Surrogate-model predictions

With estimated HSE06, we obtain for the Mn–Na complex (Mn_Hf–Na_i) in monoclinic hafnium(IV) oxide (remark: shallow levels aren't counted) a (+/0) level relative to the valence band maximum of 1.51 eV.
With estimated r2SCAN, we obtain for Co migration by the interstitial mechanism in SiC (F-43m) (3C, charge +1) a migration barrier of 2.46 eV.
With surrogate HSE06, we obtain for the vacancy–Fe complex (V_Zr–Fe_i) in hafnium zirconate (HfZrO4) (Pc, No. 7) (chemically ordered alloy) (remark: shallow levels aren't counted) a (+/0) level's depth below the conduction band minimum of 4.07 eV.
With estimated HSE06, we obtain for the In–vacancy complex (In_La–V_La) in A-lanthanum sesquioxide a binding energy E_b for In_La^{2-} + V_La^{3-} → (In_La–V_La)^{5-} (energy cost of separating the pair) of -0.44 eV.
With ML-estimated HSE06, we obtain for the Mg–Na complex (Mg_Ti–Na_Ti) in rutile titanium(IV) oxide (P4_2/mnm, No. 136) (remark: shallow levels aren't counted) a (−/3−) level relative to the valence band maximum of 0.64 eV.
With estimated HSE06, we obtain for the Hf–vacancy complex (Hf_Ga–V_N) in wurtzite gallium mononitride (P6_3mc, No. 186) a binding energy E_b for Hf_Ga^{+} + V_N^{-} → (Hf_Ga–V_N)^{0} (energy cost of separating the pair) of 1.16 eV.
Calculations on the Y–Cu complex (Y_Ga–Cu_i) in beta-gallium sesquioxide (C2/m, No. 12) with estimated HSE06 yield a binding energy E_b for Fermi level in the middle of the gap (energy cost of separating the pair) of 0.15 eV.
Calculations on the F–Si complex (F_O–Si_Hf) in hafnon (hafnium(IV) silicate) with surrogate HSE06 yield a binding energy E_b for neutral defects (energy cost of separating the pair) of 2.23 eV.
With ML-predicted HSE06, we obtain for As on Al's site next to a vacancy of N in wurtzite AlN (P63mc) a binding energy E_b for Fermi level at the valence band maximum (energy cost of separating the pair) of -2.12 eV.
Calculations on the Ca–Ge complex (Ca_Si–Ge_Si) in alpha-quartz silicon(IV) oxide (P3_221, No. 154) with estimated HSE06 (remark: shallow levels aren't counted) yield a (0/−) level relative to the valence band maximum of 2.53 eV.
With ML-HSE06, we obtain for S on O's site next to Si on O's site in monoclinic ZrO2 (P21/c) a binding energy E_b for S_O^{0} + Si_O^{0} → (S_O–Si_O)^{0} (energy cost of separating the pair) of 1.21 eV.
With estimated HSE06, we obtain for the N–S complex (N_O–S_O) in theta-aluminum(III) oxide (remark: shallow levels aren't counted) a (+/0) level relative to the valence band maximum of 2.79 eV.
Calculations on interstitial Cu next to interstitial Cu in diamond cubic Si (Fd-3m) with ML-HSE06 (remark: shallow levels aren't counted) yield a (2+/+) level relative to the valence band maximum of 0.55 eV.
With ML-estimated HSE06, we obtain for the B–vacancy complex (B_Si–V_Si) in β-trisilicon tetranitride (remark: shallow levels aren't counted) a (3−/4−) level relative to the valence band maximum of 3.55 eV.
With ML-HSE06, we obtain for Co migration by the interstitial mechanism in AlAs (F-43m) (zinc-blende, charge +2) a migration barrier of 0.75 eV.
Calculations on the Fe–Li complex (Fe_i–Li_i) in zinc-blende gallium monoarsenide (F-43m, No. 216) with ML-HSE06 yield a binding energy E_b for Fe_i^{0} + Li_i^{+} → (Fe_i–Li_i)^{+} (energy cost of separating the pair) of 0.14 eV.
With ML-HSE06, we obtain for the Sc–vacancy complex (Sc_In–V_In) in ZB indium monophosphide a binding energy E_b for Sc_In^{0} + V_In^{3-} → (Sc_In–V_In)^{3-} (energy cost of separating the pair) of 0.02 eV.
Calculations on interstitial F next to interstitial Ni in diamond-cubic Ge (Fd-3m) with ML-estimated HSE06 yield a binding energy E_b for Fermi level at the valence band maximum (energy cost of separating the pair) of 0.21 eV.
Calculations on diffusion of interstitial In in zinc-blende ZnTe (F-43m, No. 216) (charge state +1) with estimated r2SCAN yield a migration barrier of 0.97 eV.
Calculations on the C–Cd complex (C_O–Cd_Sn) in rutile tin(IV) oxide with ML-predicted HSE06 yield a binding energy E_b for C_O^{6+} + Cd_Sn^{-} → (C_O–Cd_Sn)^{5+} (energy cost of separating the pair) of 4.43 eV.
With ML-r2SCAN, we obtain for Hf migration by the interstitial mechanism in BAs (F-43m) (zinc-blende, charge +4) a migration barrier of 2.72 eV.
With surrogate HSE06, we obtain for N on O's site next to Sn on Y's site in cubic Y2O3 (Ia-3) (remark: shallow levels aren't counted) a (+/0) level relative to the valence band maximum of 2 eV.